# Approximate values from a learned model (not simulated directly)

* SmPt2Ge (Pnma): ML-DFT-r2SCAN heat of formation -1.1 eV per atom
* film of tetragonal PrOBr(001) on tetragonal LaCuOSe(102): ML-r2SCAN+rVV10 with HSE06 band edges (remark: 4f levels left out) VBO (film − the substrate) -3.3 eV
* AgAlP2S6 (P-31c): ML-HSE06+D3 predicted energy band gap 3.1 eV
* Cs4Er2Cu2SnI8 (R-3m): ML-r2SCAN+rVV10 effective mass of holes 1.4 mₑ
* amorphous Zr0.6Sr0.23Hf0.17O0.73N0.7: ML-DFT-r2SCAN (remark: a learned potential made the glass) ε(0) 23
* MgBeSe2 (P21): ML-r2SCAN+rVV10 (remark: without LO-TO splitting) highest-frequency Γ mode without LO–TO splitting 523 cm⁻¹
* Hf(0001)/GaN(11−20) (wurtzite type) interface: ML-r2SCAN+rVV10 with HSE06 band edges electron barrier height 0.8 eV
* ScNi on O-terminated diamond(001): ML-r2SCAN with HSE06 band edges (remark: this method failed a lab check) electron barrier height 3.6 eV
* CuFeO2 (Amm2), (010) surface: ML-DFT-r2SCAN ionization energy 4.9 eV
* B2Te3 (R3c): ML-r2SCAN+rVV10 predicted energy band gap 1.3 eV
* K2UPuO6 (Fm-3m): ML-DFT-HSE06 predicted energy band gap 2.8 eV
* amorphous HfO2–Y2O3–Ta2O5 (81.7 mol% HfO2, 12.4 mol% Y2O3, 5.9 mol% Ta2O5): ML-r2SCAN with HSE06's shift (remark: a learned potential made the glass; this method failed a lab check) predicted E_g (Tauc) 5.2 eV